# Machine-learning estimates (not simulated directly)

With ML-HSE06, we obtain for SrAl2Co2 [I41/amd] a predicted electronic band gap of 0.00 eV.

With ML-HSE06+D3, we obtain for LaY3In4Te9Se3 [P1, #1] a predicted electronic band gap of 1.67 eV.

With ML-HSE06, we obtain for Ba4PdBi2Sb2 [I4/mmm, #139] a predicted electronic band gap of 0.04 eV.

Calculations on Sr5Al2SnSb2Se12 [Cmc21, #36] with ML-HSE06 yield a predicted electronic band gap of 1.66 eV.

Calculations on Te4Au9Se2F54 [Pca21, #29] with ML-HSE06 yield a predicted electronic band gap of 2.00 eV.

Calculations on GeCl2F2 [C2/c, #15] with ML-HSE06 yield a predicted electronic band gap of 6.02 eV.

With ML-HSE06 with spin-orbit coupling, we obtain for Na2Cr2NpS6 [C2/m, #12] a predicted electronic band gap of 2.22 eV.

Calculations on Y8SiO14 [Pmc21, #26] with ML-HSE06 yield a predicted electronic band gap of 5.24 eV.

With ML-HSE06, we obtain for Li3GdS3 [P-31m, #162] a predicted electronic band gap of 3.63 eV.

Calculations on Sn3SeS2 [Immm] with ML-HSE06 yield a predicted electronic band gap of 0.00 eV.

Calculations on TaRuH3 [Cmcm, #63] with ML-HSE06 yield a predicted electronic band gap of 0.00 eV.

Calculations on ordered Ba0.875Ca0.125O2 [I-42m, #121] with ML-DD-r2SCANH with spin-orbit coupling yield a predicted electronic band gap of 5.70 eV.

With ML-HSE06, we obtain for K4Ag3BaF12 [Im-3, #204] a predicted electronic band gap of 2.46 eV.

Calculations on Mg2AsPO7 [Cm, #8] with ML-HSE06 yield a predicted electronic band gap of 6.16 eV.

With ML-HSE06, we obtain for CuInTiS4 [Imma, #74] a predicted electronic band gap of 0.64 eV.

Calculations on Li6TaSb17O48 [P1, #1] with ML-HSE06 yield a predicted electronic band gap of 3.03 eV.